# Properties predicted by machine learning

Na₂PtS₂ (Cmc2₁) was studied in ML-r2SCAN meta-GGA, where its vibrational free energy (200 K) equals 12.1 meV/atom.
MgCd₃S₄ (F222) was studied in ML-r²SCAN+rVV10, where its vibrational free energy (200 K) equals 10.5 meV/atom.
Within ML-r2SCAN meta-GGA, Ba₇Sr₂Ag₈Sb₈ (Pnma) is found to have a vibrational free energy (200 K) of -26.3 meV/atom.
Within ML-r²SCAN+rVV10, Rb₄Te₃C₄SeN₄ (Pnma) is found to have a vibrational free energy (200 K) of 33.6 meV/atom.
Within ML-r2SCAN meta-GGA, Mn₂VBiO₆ (R3) is found to have a vibrational free energy (200 K) of 43.9 meV/atom.
Ba₂ZnF₆ (Cmce) was studied in ML-r²SCAN+U, where its vibrational free energy (200 K) equals 17.2 meV/atom.
CuRhRuO₆ (P-31c) was studied in ML-r²SCAN+U, where its vibrational free energy (200 K) equals 57.5 meV/atom.
Within ML-r2SCAN meta-GGA, Nb₃Zn₃SiPS₄F₁₉ (Pnma) is found to have a vibrational free energy (200 K) of 41.4 meV/atom.